Estimates, from a fitted model

For each compound: ML-estimated average volume per atom [Å³]; ML-estimated melting point [kelvins]; ML-estimated shear modulus [GPa]; ML-estimated bulk modulus [GPa]; ML-estimated Debye temperature [kelvin]
KV3ZnO9 | 15.3 1100 21.5 39 338
SiSnO4 | 11.6 1800 78 130 571
Ta4Se9Br4O | 26 990 14.5 27 153
Cd0.1Zn0.9Se (P63/mmc, no. 194) | 23 1600 25.7 61 256
LiH6C3O6Te | 10.8 490 9.3 17 276
CeCr4Al8 | 15.9 1600 71 110 468
Ba2.88Sr0.12GdRu2O9 | 14.7 1900 49.3 130 350
Ba2SmYO5 | 17.8 2200 50 100 346
Er2HfGe2Sb3 | 23 1600 46.6 90 258
BaYF5 (C2/c) | 14.7 1300 32.7 69 334
Ta6Pd11O26 | 11.8 1700 59 170 361
KS3SmZn | 25 1400 20.4 35 247
Nd0.05Ba0.95ZnO3 | 14.1 1400 38.9 100 328
Zn2MnGaSe6N6O2 | 22 710 11.5 26 207
Sr2GeS4 | 25 1500 18.7 39 255
Ba2ZrCu2S5 (C2/m, no. 12) | 22 1500 31.3 58 276
SiO2H6C4N2F6 | 10.5 350 7.5 12 269
LiNa4C4IO5 | 15.6 880 13.9 26 302
LiCuP2 | 15.6 1000 37.8 73 416
GaBi2H15C5Cl4 | 14.1 400 5.3 11 181
Ta2Cs3AgSe12 | 32 990 8.1 16 132
K2CrGaS4 | 24 1300 17.0 32 259
SrCu2In | 23 1100 24.4 49 218
N6H3Br2Se | 15.3 350 5.8 12 184
KCoH4SO6F (P21/m) | 11.0 700 17.6 36 368
RuBiO | 16.0 1400 68 140 299
K8B5H15 | 15.4 910 9.0 17 315
ZnGe2O6 | 13.0 1300 37.8 80 407
C10Cl5O3 | 16.1 520 5.3 10 208
FNiO4TeTl | 14.5 1200 31.7 64 275
B0.99K0.01H2C2NClF3 | 12.8 380 5.2 10 223
TbRbF5 | 15.6 840 15.6 32 226